Learned estimates of DFT results for possibly hypothetical materials (not calculations)

formula & space group & method & predicted energy gap at the surface [eV] \\
\hline
(21$\bar{3}$1) NaCoF$_6$ surface & R$\bar{3}$m & ML-r2SCAN+U & 0.93 \\